Surrogate-model predictions

| crystal | theory | remark | result |
|---|---|---|---|
| P63/mmc Mg(0001) on Fd-3m YPt2(110) | estimated r²SCAN+rVV10 | - | work of separation per unit area 2.7 J m-2 |
| Ir(111) in contact with Re-terminated ReB2(0001) | estimated r²SCAN+rVV10 | this method has passed no lab check, and failed one on pairs that react | interface separation energy 5.6 J m-2 |
| RuAl(110) in contact with SrF2(111) | estimated r²SCAN+rVV10 | this method failed a lab check: a work of adhesion's change between two substrates | interface separation energy 0.5 J m-2 |
| orthorhombic Ni2Ge(001) on fcc Th(111) | estimated r²SCAN+rVV10 | - | work of separation per unit area 3.9 J m-2 |
| orthorhombic Ru5Si3(100) on hexagonal Ru(10-11) | estimated r²SCAN+rVV10 | - | work of separation per unit area 5.2 J m-2 |
| fcc Pt(110) on orthorhombic YFeO3(001) | estimated r²SCAN+rVV10 | this method failed a lab check: work of separation | work of separation per unit area 2.3 J m-2 |
| monoclinic As2Te3(100) on orthorhombic BaBr2(001) | estimated r²SCAN+rVV10 | - | work of separation per unit area 0.2 J m-2 |
| monoclinic Pt3Si(110) on layered antiperovskite Na4OI2(001) | estimated r²SCAN+rVV10 | this method failed a lab check: work of separation | work of separation per unit area 0.6 J m-2 |
| rhombohedral LaCuO3(11-20) on tetragonal FePt(100) | estimated r²SCAN+rVV10 | - | work of separation per unit area 3.5 J m-2 |
| orthorhombic ScAlO3(001) on monoclinic ZrSe3(001) | estimated r²SCAN+rVV10 | - | work of separation per unit area 0.4 J m-2 |
| cubic InSb(110) on half-Heusler LiZnP(110) | estimated r²SCAN+rVV10 | - | work of separation per unit area 0.5 J m-2 |
| tetragonal CsAgO(101) on rhombohedral CrCl3(0001) | estimated r²SCAN+rVV10 | - | work of separation per unit area 0.2 J m-2 |